amorphous Hf53Na30Si13Al4 oxide; ML-r2SCAN+rVV10 (remark: a learned potential made the glass); formation energy: -3.31 eV/atom
Cu3Mg4Ba2Cl18 (Cm); ML-r2SCAN+rVV10; modulus of elasticity in shear: 12.7 GPa
ErNaS2 (R-3m), vanadium replacing Er; ML-r2SCAN with HSE06 band edges (remark: further charges may be stable; 4f levels left out); (0/1−) CTL above the VBM: 2.08 eV
LiCl(100) on top of NdPdBi(100); ML-r2SCAN+rVV10 (remark: this method failed a lab check); interface separation energy: 0.40 J/m²
Y7Cu16WO32 (P1); ML-r²SCAN (remark: without LO-TO splitting); highest phonon wavenumber at q = 0 (without LO–TO splitting): 703 cm⁻¹
TbMg(100) on top of cubic ZnS(110); ML-r2SCAN+rVV10 (remark: this method failed a lab check); interface separation energy: 2.36 J/m²
a-Al2O3 with a MoPd overlayer, interfacial oxygen 7 nm⁻²; ML-r²SCAN (remark: a learned potential made the glass); ideal work of separation with unrelaxed surfaces: 1.81 J/m²
ThSm3N4 (R-3m), (0001) surface; ML-r²SCAN; E_surf: 1.79 J/m²